Properties predicted by machine learning for possibly hypothetical materials

| Crystal | Theory | Remark | Formation energy per atom [eV/atom] |
|---|---|---|---|
| amorphous scandium silicon strontium aluminum oxynitride (Sc0.43Si0.32Sr0.19Al0.06O1.081N0.323) | ML-r²SCAN | a learned potential made the glass | -2.88 |
| amorphous Ge0.77Mg0.23Ox | ML-r²SCAN | a learned potential made the glass | -2.26 |
| amorphous La0.63Ta0.3Si0.04Sc0.03O1.82 | ML-r²SCAN | a learned potential made the glass | -3.39 |
| amorphous Ta0.71Mg0.29O2.06 | ML-r²SCAN | a learned potential made the glass | -2.91 |